Machine-learning estimates, not calculations

According to estimated HSE06, the first-neighbour pair formed by Al on the Si sublattice and one Ag atom in place of a host Si atom in silicon (remark: shallow levels aren't counted) has a 0/-1 thermodynamic level below the CBM of 0.52 eV.